Machine-learning estimates, not calculations

Pd(001)/NbC(110) (rock salt structure) by surrogate r2SCAN+rVV10 (remark: this method has passed no lab check, and failed one on pairs that react) -> interfacial work of separation 4.1 J/m^2
film of BaPd(010) on TiRe(111) by surrogate r2SCAN+rVV10 -> interfacial work of separation 1.9 J/m^2
film of NbSi2(0001) on YB12(111) by surrogate r2SCAN+rVV10 -> interfacial work of separation 4.4 J/m^2
film of Ti2InN(0001) on ZrGeTe4(010) by surrogate r2SCAN+rVV10 (remark: this method failed a lab check: work of separation) -> interfacial work of separation 2.6 J/m^2
film of MoN(11-20) on Pt3Si(11-1) by surrogate r2SCAN+rVV10 -> interfacial work of separation 3.7 J/m^2
Pm-3m MgAu(110) on C2/c BiO2(111) by surrogate r2SCAN+rVV10 (remark: this method failed a lab check: work of separation) -> interfacial work of separation 3.9 J/m^2
Ti(0001)/WB(110) (α-MoB structure) by surrogate r2SCAN+rVV10 (remark: this method has passed no lab check, and failed one on pairs that react) -> interfacial work of separation 5.1 J/m^2
P63/mmc V2GaC(0001) on Fm-3m K2O(111) by surrogate r2SCAN+rVV10 (remark: this method failed a lab check: work of separation) -> interfacial work of separation 0.6 J/m^2
film of Hf2S(0001) on ScAl3N4(010) [wurtzite (11-20)] by surrogate r2SCAN+rVV10 (remark: this method failed a lab check: work of separation) -> interfacial work of separation 2.8 J/m^2
I4/mcm Ta2B(001) on Pbcm CaNb2O4(100) by surrogate r2SCAN+rVV10 (remark: this method failed a lab check: work of separation) -> interfacial work of separation 1.9 J/m^2
film of TiO(20-1) on MoSe2(0001) by surrogate r2SCAN+rVV10 (remark: this method failed a lab check: work of separation) -> interfacial work of separation 1 J/m^2
film of WSi2(101) on Cu6Sn5(001) by surrogate r2SCAN+rVV10 -> interfacial work of separation 2.3 J/m^2
film of B(10-11) on AgCoO2(0001) by surrogate r2SCAN+rVV10 -> interfacial work of separation 2.2 J/m^2
Ir(001)/V2C(111) (ζ-Fe2N structure) by surrogate r2SCAN+rVV10 (remark: this method has passed no lab check, and failed one on pairs that react) -> interfacial work of separation 5.2 J/m^2
film of Sr2Ge(010) on RuGa2(001) by surrogate r2SCAN+rVV10 -> interfacial work of separation 2 J/m^2
film of GdInO3(11-20) on V2Se9(110) by surrogate r2SCAN+rVV10 -> interfacial work of separation 0.5 J/m^2